CaGe3 (space group Cmcm, No. 63) / ML-r2SCAN / estimated energy band gap 0.0 eV
TiGeWO6 (space group Cmmm, No. 65) / ML-r2SCAN (remark: without LO-TO splitting) / highest phonon wavenumber at q = 0 (without LO–TO splitting) 817 cm^-1
amorphous C68Zr32 oxynitride with 71% N / ML-r²SCAN+rVV10 (remark: a learned potential made the glass) / density (d) 4.5 g cm⁻³
TaSi2–BeTe(001) interface / ML-r2SCAN / specific interfacial energy 1.8 J/m^2
amorphous SiO2/HfO2 with an oxide layer of 75% Ge and 25% Na / ML-r2SCAN (remark: a learned potential made the glass; this method failed a lab check; the HfO2 is largely crystalline) / ΔVt -0.55 V
Sc2I3F3 (space group I4mm) / ML-G0W0 with spin-orbit coupling / estimated energy band gap 4.1 eV
interface between Cd(0001) and Pd2Si(0001) (Fe2P structure) / ML-r²SCAN+rVV10 (remark: this method failed a lab check) / ideal work of separation (W_sep) 1.9 J/m^2
Zr4Ge7Ir7Ru (space group Cmmm, No. 65) / ML-r2SCAN (remark: without LO-TO splitting) / highest phonon wavenumber at q = 0 (without LO–TO splitting) 303 cm^-1
YB12 on InGaP2(110) / ML-r2SCAN / specific interfacial energy 1.5 J/m^2
I4/mcm Co2B(110) on I4/mmm Dy2O2Te(102) / ML-r²SCAN+rVV10 (remark: this method failed a lab check) / separation work 1.9 J/m^2
Ge2Ti3Sn(PO4)6 (space group R3, No. 146) / ML-r²SCAN+U / bulk modulus K 58 GPa
Nb2Al2GeSi (space group Cmcm) / ML-r2SCAN / estimated energy band gap 0.0 eV
RhB48As8 (space group Cm) / ML-HSE06 / estimated energy band gap 1.4 eV
BTeF (space group P2_1/m, No. 11) / ML-r²SCAN+rVV10 / shear modulus G 15 GPa
YInO3(11-20)/BAs(110) interface / ML-r²SCAN+rVV10 (remark: this method failed a lab check) / separation work 1.4 J/m^2
interface between Mo(110) and BP(110) (zinc blende structure) / ML-r²SCAN+rVV10 with HSE06 band edges / n-type SBH 1.3 eV